Calculated results with some random noise added

crystal  symmetry  system  method  remark  result
monoclinic hafnium dioxide  -  C–Sr complex (CO–SrHf)  approximate DFT-HSE06  C_O–Sr_Hf(+4) may not be converged; the host may rearrange around C_O(+6); C_O(+6) may not be converged  pair binding energy for (C$_{O}$-Sr$_{Hf}$)$^{+4}$ from C$_{O}^{+6}$ + Sr$_{Hf}^{-2}$ (> 0 is attractive) 3.13 eV
α-gallium(III) nitride  -  P–Ga complex (P$_{N}$–Ga$_{i}$)  approximate DFT-HSE06  -  pair binding energy for (P$_{N}$-Ga$_{i}$)$^{+3}$ from P$_{N}^{0}$ + Ga$_{i}^{+3}$ (> 0 is attractive) 0.32 eV
4H-silicon carbide  -  B–B complex (BSi–BSi)  approximate DFT-HSE06  -  pair binding energy for Fermi level at the valence band maximum (> 0 is attractive) 1.13 eV
θ-aluminium oxide  #12  F–H complex (F$_{O}$–H$_{i}$)  approximate DFT-HSE06  -  pair binding energy for neutral defects (> 0 is attractive) 4.09 eV
β-gallia  #12  Cl–Ge complex (ClO–GeGa)  approximate DFT-HSE06  -  pair binding energy for neutral defects (> 0 is attractive) -0.15 eV
zinc-blende ZnSe  #216  Li–H complex (Li$_{Zn}$–H$_{i}$)  approximate DFT-HSE06  -  pair binding energy for (Li$_{Zn}$-H$_{i}$)$^{-2}$ from Li$_{Zn}^{-1}$ + H$_{i}^{-1}$ (> 0 is attractive) -0.18 eV
baddeleyite (zirconium oxide)  -  Si–F complex (Si$_{Zr}$–F$_{i}$)  approximate DFT-HSE06  Si_Zr–F_i can rearrange into a lower defect; F_i can rearrange into a lower defect  pair binding energy for (Si$_{Zr}$-F$_{i}$)$^{-1}$ from Si$_{Zr}^{0}$ + F$_{i}^{-1}$ (> 0 is attractive) 0.82 eV
α-stannous oxide  #129  Na–H complex (Na$_{Sn}$–H$_{i}$)  approximate DFT-HSE06  -  pair binding energy for Fermi level at the conduction band minimum (> 0 is attractive) 0.51 eV
beta-Si3N4  P63/m  Al on Si's site next to Al on Si's site  approximate DFT-HSE06  -  pair binding energy for Fermi level in the middle of the gap (> 0 is attractive) -1.1 eV
HZO  #7  C–W complex (CO–WHf), ordered alloy structure  approximate DFT-HSE06  the host may rearrange around C_O–W_Hf(+8); C_O–W_Hf(+8) may not be converged; the host may rearrange around C_O(+6); C_O(+6) may not be converged  pair binding energy for (C$_{O}$-W$_{Hf}$)$^{+8}$ from C$_{O}^{+6}$ + W$_{Hf}^{+2}$ (> 0 is attractive) -0.88 eV
ZB gallium(III) arsenide  -  Te–vacancy complex (TeAs–VGa)  approximate DFT-HSE06  v_Ga can rearrange into a lower defect  pair binding energy for (Te$_{As}$-V$_{Ga}$)$^{0}$ from Te$_{As}^{+1}$ + V$_{Ga}^{-1}$ (> 0 is attractive) 0.81 eV
wurtzite AlN  P63mc  Ca on Al's site next to Si on Al's site  approximate DFT-HSE06  -  pair binding energy for (Ca$_{Al}$-Si$_{Al}$)$^{+2}$ from Ca$_{Al}^{+1}$ + Si$_{Al}^{+1}$ (> 0 is attractive) 0.11 eV